Compound & Method & Remark & Mean bond length [Å] \\
\hline
Si$_{0.96}$B$_{0.04}$O$_{0.929}$N$_{0.701}$ glass & ML-r2SCAN+rVV10 & a learned potential made the glass & 1.671 \\
amorphous Sc73Ti21La6 oxide & ML-r2SCAN+rVV10 & a learned potential made the glass & 2.101 \\